{"formula": "yttrium niobate (YNbO₄)", "sg": "C2/c, No. 15", "case": "interstitial hydrogen", "xc": "ML-DD-RSH-CAM", "remark": "further charges may be stable", "(0/-) defect level above the top of the valence band [eV]": 5.08}
{"formula": "zirconia (ZrO₂)", "sg": "P2₁/c, No. 14", "case": "niobium at the zirconium position", "xc": "ML-r2SCAN with HSE06 band edges", "remark": "further charges may be stable", "(0/-) defect level above the top of the valence band [eV]": 4.35}
{"formula": "Mg₂Hg₃SeS₄", "sg": "I4̄m2, No. 119", "case": "vacancy on the magnesium sublattice", "xc": "ML-DD-RSH-CAM", "remark": "further charges may be stable", "(0/-) defect level above the top of the valence band [eV]": 0.99}
{"formula": "Mg₂ZnSiTeS₃", "sg": "Cm, No. 8", "case": "lithium at the zinc position", "xc": "ML-DD-RSH-CAM", "remark": "further charges may be stable", "(0/-) defect level above the top of the valence band [eV]": 0.59}
{"formula": "olivine-type Mg₂GeSe₄", "case": "aluminum at the germanium position", "xc": "ML-r2SCAN with HSE06 band edges", "remark": "further charges may be stable", "(0/-) defect level above the top of the valence band [eV]": 0.39}
{"formula": "CaH2P2S7", "sg": "Amm2", "case": "interstitial S", "xc": "ML-r2SCAN with HSE06 band edges", "remark": "further charges may be stable", "(0/-) defect level above the top of the valence band [eV]": 2.44}
{"formula": "Ba2B4Se13", "sg": "P21/c", "case": "Br on Se's site", "xc": "ML-DD-RSH-CAM", "remark": "further charges may be stable", "(0/-) defect level above the top of the valence band [eV]": 1.23}
{"formula": "Li3NbO3", "sg": "P63/mmc", "case": "Al on Li's site", "xc": "ML-PBE0", "remark": "further charges may be stable", "(0/-) defect level above the top of the valence band [eV]": 2.12}
{"formula": "Bi₁₀Mo₃O₂₄", "sg": "C2, No. 5", "case": "vacancy on the oxygen sublattice", "xc": "ML-r2SCAN with HSE06 band edges", "remark": "further charges may be stable", "(0/-) defect level above the top of the valence band [eV]": 3.16}
{"formula": "Ag₂Ti₄O₉", "sg": "P3̄c1, No. 165", "case": "phosphorus at the oxygen position", "xc": "ML-r2SCAN with HSE06 band edges", "remark": "further charges may be stable", "(0/-) defect level above the top of the valence band [eV]": 1.70}
{"formula": "RbTmO₂", "sg": "R3̄m, No. 166", "case": "nitrogen at the oxygen position", "xc": "ML-r2SCAN with HSE06 band edges", "remark": "further charges may be stable; 4f levels left out", "(0/-) defect level above the top of the valence band [eV]": 2.48}
{"formula": "minrecordite CaZn(CO₃)₂", "case": "lithium at the zinc position", "xc": "ML-DD-RSH-CAM", "remark": "further charges may be stable", "(0/-) defect level above the top of the valence band [eV]": 2.13}
{"formula": "BiAs₂PO₆", "sg": "P1̄, No. 2", "case": "vacancy on the oxygen sublattice", "xc": "ML-r2SCAN with HSE06 band edges", "remark": "further charges may be stable", "(0/-) defect level above the top of the valence band [eV]": 3.24}
{"formula": "SbSe2", "sg": "P21/c", "case": "Sb vacancy", "xc": "ML-r2SCAN+rVV10 with HSE06 band edges", "remark": "further charges may be stable", "(0/-) defect level above the top of the valence band [eV]": 0.14}
{"formula": "MgHfF6", "sg": "Fm-3m", "case": "interstitial F", "xc": "ML-DFT-HSE06", "remark": "further charges may be stable", "(0/-) defect level above the top of the valence band [eV]": 2.69}
{"formula": "AuAlTe₂", "sg": "Ibam, No. 72", "case": "arsenic at the tellurium position", "xc": "ML-DFT-HSE06", "remark": "further charges may be stable", "(0/-) defect level above the top of the valence band [eV]": 0.16}
{"formula": "LiTiPtTl", "sg": "F4̄3m, No. 216", "case": "bismuth at the titanium position", "xc": "ML-r2SCAN with HSE06 band edges", "remark": "further charges may be stable", "(0/-) defect level above the top of the valence band [eV]": 1.03}
{"formula": "WSi₃S₈", "sg": "P6̄m2, No. 187", "case": "vacancy on the sulfur sublattice", "xc": "ML-r2SCAN+rVV10 with HSE06 band edges", "remark": "further charges may be stable", "(0/-) defect level above the top of the valence band [eV]": 1.48}
{"formula": "ZnInGaO4", "sg": "R3m", "case": "Li on Zn's site", "xc": "ML-r2SCAN with HSE06 band edges", "remark": "further charges may be stable", "(0/-) defect level above the top of the valence band [eV]": 0.82}
{"formula": "RuGe", "sg": "P2₁3, No. 198", "case": "aluminum at the germanium position", "xc": "ML-r2SCAN with HSE06 band edges", "remark": "further charges may be stable", "(0/-) defect level above the top of the valence band [eV]": 0.00}
{"formula": "C10H14Pd2I2N4S2", "sg": "P21/c", "case": "H vacancy", "xc": "ML-r2SCAN+rVV10 with HSE06 band edges", "remark": "further charges may be stable", "(0/-) defect level above the top of the valence band [eV]": 2.19}
{"formula": "Sn3N4", "sg": "Fd-3m", "case": "Sb on Sn's site", "xc": "ML-DFT-HSE06", "remark": "further charges may be stable", "(0/-) defect level above the top of the valence band [eV]": 2.09}
{"formula": "ZnAs₂N₄", "sg": "P2₁/c, No. 14", "case": "carbon at the arsenic position", "xc": "ML-r2SCAN+rVV10 with HSE06 band edges", "remark": "further charges may be stable", "(0/-) defect level above the top of the valence band [eV]": 1.30}
{"formula": "magnesium germanium nitride (MgGeN₂)", "sg": "Pna2₁, No. 33", "case": "carbon at the nitrogen position", "xc": "ML-r2SCAN with HSE06 band edges", "remark": "further charges may be stable", "(0/-) defect level above the top of the valence band [eV]": 2.02}